Output of a DFT surrogate (not calculations)

ML-r2SCAN with HSE06's shift run on amorphous Ni57Al27Ti16 oxide (remark: a learned potential made the glass; this method failed a lab check) finished: predicted E_Tauc = 4.2 eV
ML-r2SCAN with HSE06's shift run on amorphous TeO2-Ta2O5-Na2O (molar ratio 86.4:11.4:2.3) (remark: a learned potential made the glass; this method failed a lab check) finished: predicted E_Tauc = 3.7 eV
ML-r2SCAN with HSE06's shift run on amorphous HfO2-La2O3-SiO2 (molar ratio 87.6:8.1:4.3) (remark: a learned potential made the glass; this method failed a lab check) finished: predicted E_Tauc = 5.5 eV
ML-r2SCAN with HSE06's shift run on amorphous Zr47Ti22Al18Ga13 oxide (remark: a learned potential made the glass; this method failed a lab check) finished: predicted E_Tauc = 4.4 eV